Estimated by a model fitted to DFT

ML-HSE06 predicts that Hf on In's site next to Sc on In's site in InGaZnO4 in P2/m (an ordered alloy) has an E_bind for Hf(In)^{•} + Sc(In)^{×} -> (Hf(In)-Sc(In))^{•} (isolated defects minus complex) of 0.14 eV.
surrogate HSE06 gives a complex of a selenium substitutional on oxygen and a nitrogen substitutional on oxygen in wurtzite ZnO an E_bind for N(O)^{•••} + Se(O)^{×} -> (N(O)-Se(O))^{•••} (isolated defects minus complex) of 0.65 eV.